{"compound": "Sr0.5Pb0.5SnO3/SrZrO3 heterojunction grown on SrZr0.25Sn0.75O3(001)", "method": "an ML model of a dielectric-dependent hybrid with spin–orbit coupling", "remark": "this method failed a lab check", "VBO (Sr0.5Pb0.5SnO3 − SrZrO3) [eV]": 0.9}
{"compound": "CaCoGe3", "space_group": "I4mm", "method": "ML-r2SCAN", "bulk resistivity at room temperature [μΩ·cm]": 26}
{"compound": "tetragonal TaVNi14", "space_group": "P4/mmm", "method": "ML-r2SCAN", "estimated VBM–CBM gap [eV]": 0.0}
{"compound": "amorphous Ti62Nb31Hf7 oxide", "method": "ML-r²SCAN with HSE06's shift", "remark": "a learned potential made the glass; this method failed a lab check", "estimated optical gap E_opt from Tauc extrapolation [eV]": 4.1}
{"compound": "tetragonal Sr2Au3InGe4", "space_group": "P-4m2", "method": "ML-r2SCAN", "formation energy from the elements [eV/atom]": -0.5}
{"compound": "monoclinic Zr4Mo", "space_group": "C2/m", "method": "ML-LDA", "G-modulus [GPa]": 39}
{"compound": "triclinic KBaMg2AlSi3O10Cl2", "space_group": "P1", "method": "ML-HSE06", "estimated VBM–CBM gap [eV]": 6.3}
{"compound": "KTaO3/LaAl0.25Sc0.75O3 on CaZr0.5Ge0.5O3(001)", "method": "an ML model of a dielectric-dependent hybrid with spin–orbit coupling", "remark": "this method failed a lab check", "CBO (LaAl0.25Sc0.75O3 − KTaO3) [eV]": 2.7}
{"compound": "CuCd2GaS4", "space_group": "I-42m", "system": "(001) surface", "method": "ML-r2SCAN", "VBM depth below vacuum [eV]": 4.7}
{"compound": "amorphous La40Ca38H22 oxide", "method": "ML-r²SCAN+rVV10", "remark": "a learned potential made the glass", "elastic modulus [GPa]": 69}
{"compound": "P63mc ZnO(11-20) on C2/c Ta2O5(100), fit 3", "method": "ML-r²SCAN+rVV10", "remark": "this method failed a lab check", "work of separation W_sep [J/m²]": 2.1}
{"compound": "β-Al0.25In0.25Ga1.5O3/β-Al1.25In0.5Ga0.25O3 on β-Al1.25In0.25Ga0.5O3(001)", "method": "an ML model of a dielectric-dependent hybrid with spin–orbit coupling", "remark": "this method failed a lab check", "CBO (β-Al1.25In0.5Ga0.25O3 − β-Al0.25In0.25Ga1.5O3) [eV]": 0.4}
{"compound": "Fm-3m Au(111) on R-3m SrPtF6(11-20)", "method": "ML-r²SCAN+rVV10", "remark": "this method failed a lab check", "work of separation W_sep [J/m²]": 0.4}
{"compound": "amorphous Y2O3-GeO2 (27.6 mol% GeO2, balance Y2O3)", "method": "ML-r²SCAN+rVV10", "remark": "a learned potential made the glass", "elastic modulus [GPa]": 109}
{"compound": "amorphous Si0.68Al0.32OxNy (N/(N+O) = 0.27)", "method": "ML-r2SCAN", "remark": "a learned potential made the glass", "energy of formation [eV/atom]": -2.4}
{"compound": "cubic PuScSb2", "space_group": "Pm-3m", "method": "ML-r2SCAN", "formation energy from the elements [eV/atom]": -1.0}
{"compound": "orthorhombic BaMgVBN4", "space_group": "Fmm2", "method": "ML-r2SCAN", "formation energy from the elements [eV/atom]": -1.2}
{"compound": "monoclinic SrCu2In2", "space_group": "C2/m", "method": "ML-r2SCAN", "plasma energy [eV]": 5.2}
{"compound": "trigonal GeO2(10-10) on trigonal Cs2PtC2(10-10)", "method": "ML-r²SCAN+rVV10 with HSE06 band edges", "VBO (GeO2 − Cs2PtC2) [eV]": -4.5}
{"compound": "tetragonal Nb4WGe3", "space_group": "I4/mcm", "system": "(100) surface", "method": "ML-r2SCAN", "work function Φ [eV]": 4.0}
{"compound": "tetragonal Al2TeS2", "space_group": "I41md", "system": "Te-on-S antisite defect, in the growth that favours it most", "method": "ML-r²SCAN+rVV10 with HSE06 band edges", "remark": "further charges may be stable", "defect formation energy with EF halfway between the VBM and CBM [eV]": 0.3}
{"compound": "Mg5Zn5Te2S4O4", "space_group": "P3m1", "system": "S vacancy, in the growth that favours it most", "method": "ML-r²SCAN+rVV10 with HSE06 band edges", "remark": "further charges may be stable", "defect formation energy with EF halfway between the VBM and CBM [eV]": 1.8}
{"compound": "YOF", "space_group": "P4/nmm", "method": "ML-r2SCAN", "isotropic average of the lattice thermal conductivity tensor at 300 K without isotopic disorder (phonon Boltzmann equation, r2SCAN meta-GGA) [W/m-K]": 6}
{"compound": "Al0.5625Ga0.4375As0.5625P0.4375/In0.375Ga0.625As0.375P0.625 heterojunction grown on AlAs(110)", "method": "ML-HSE06 with spin–orbit coupling", "remark": "this method failed a lab check", "VBO (Al0.5625Ga0.4375As0.5625P0.4375 − In0.375Ga0.625As0.375P0.625) [eV]": -0.2}
{"compound": "monoclinic Ag3SbSe2S2", "space_group": "C2", "system": "Si atom occupying a Sb lattice site, in the growth that favours it most", "method": "ML-r²SCAN+rVV10 with HSE06 band edges", "remark": "further charges may be stable", "defect formation energy with EF halfway between the VBM and CBM [eV]": 0.5}
{"compound": "tetragonal IrFe4Al3", "space_group": "P4/mmm", "method": "ML-r2SCAN", "plasma energy [eV]": 3.3}
{"compound": "Al2O3 covered by PbTa, with 4.5 O/nm² at the interface", "method": "ML-r2SCAN", "remark": "a learned potential made the glass; this method failed a lab check", "effective work function [eV]": 4.5}
{"compound": "orthorhombic Gd2Ti3In2O12", "space_group": "Pmc21", "method": "ML-r²SCAN+rVV10", "isotropic average of the lattice thermal conductivity tensor at 300 K without isotopic disorder (phonon Boltzmann equation, r2SCAN meta-GGA) [W/m-K]": 2.4}
{"compound": "AlGaN2(10-10) covered by HfSn", "method": "ML-r²SCAN with HSE06 band edges", "remark": "this method failed a lab check", "n-type SBH [eV]": 1.3}
{"compound": "CuZnAs2O7", "space_group": "P21/c", "system": "(102) surface", "method": "ML-r2SCAN", "VBM depth below vacuum [eV]": 7.3}
{"compound": "FeTaO4", "space_group": "C2/m", "system": "neutral Ta vacancy, Ta-rich", "method": "ML-r²SCAN+U", "defect formation energy [eV]": 14.6}
{"compound": "monoclinic Ce2Er6Se9S3", "space_group": "C2/c", "system": "S self-interstitial", "method": "an ML model of the study of a defect (r²SCAN+rVV10, against HSE06's band edges)", "remark": "further charges may be stable", "defect formation energy at mid-gap under the most favorable growth conditions [eV]": 1.5}